Rough figures, taken from calculations and perturbed at random

We ran approximate HSE06 on gallium-site boron neighboring gallium-site beryllium in ZB gallium monoarsenide and found that its pairing energy ($\mathrm{B_{Ga}}^{×}$ + $\mathrm{Be_{Ga}}$′ → ($\mathrm{B_{Ga}}$–$\mathrm{Be_{Ga}}$)′, energy cost of separating the pair) is -0.22 eV.
We ran approximate HSE06 on aluminum-site hafnium neighboring a vacancy on the aluminum sublattice in theta-aluminum(III) oxide (remark: at or just beyond a band edge in HSE06) and found that its (3-/2-) triple acceptor level below the conduction band is 0.13 eV.
We ran approximate HSE06 on Al on Zn's site next to a vacancy of O in wurtzite ZnO in P63mc and found that its pairing energy ($\mathrm{Al_{Zn}}^{•}$ + $\mathrm{V_{O}}^{••}$ → ($\mathrm{Al_{Zn}}$–$\mathrm{V_{O}}$)$^{•••}$, energy cost of separating the pair) is -1.08 eV.
When a selenium–zinc divacancy in zinc blende ZnSe in F-43m, cubic is calculated with approximate HSE06 (remark: the host may rearrange around v_Se–v_Zn(+2)), the pairing energy ($\mathrm{V_{Se}}^{••}$ + $\mathrm{V_{Zn}}^{×}$ → ($\mathrm{V_{Se}}$–$\mathrm{V_{Zn}}$)$^{••}$, energy cost of separating the pair) is 1.47 eV.